Neural-network predictions for real and hypothetical materials:

CsKPtGe2 [Pmma], (102) surface
functional: ML-r²SCAN+rVV10
work function φ: 2.15 eV

Te$_{3}$SO$_{8}$ [#2]
functional: ML-r²SCAN and r²SCAN+rVV10
ε$_{inf}$: 4.27